Surrogate-model predictions

When Pt₂Si₃ (0001) on top of CdGeAs₂ (110) is calculated with ML-predicted r2SCAN+rVV10 (remark: this method failed a lab check: work of separation), the work per unit area to separate the interface into two free surfaces is 1.4 J/m².
When Im-3m Fe(110) on P6/mmm BaAg5(11-21) is calculated with ML-predicted r2SCAN+rVV10, the work per unit area to separate the interface into two free surfaces is 2.31 J/m².
We ran ML-predicted r2SCAN+rVV10 on Nb₂GaC (0001) on top of LaH₂ (111) and found that its work per unit area to separate the interface into two free surfaces is 2.54 J/m².
When Co₂MnGe (100) on top of NaTmS₂ (101̄4) is calculated with ML-predicted r2SCAN+rVV10 (remark: this method failed a lab check: work of separation), the work per unit area to separate the interface into two free surfaces is 1.86 J/m².